# Machine-learning estimates for materials that may not exist (not calculations)

ML-GGA-PBEsol run on Sc₃AlN in Cmmm, #65 finished: Young's modulus = 191 GPa
ML-r2SCAN meta-GGA run on ScIrRu2 in Pmmn finished: Young's modulus = 271 GPa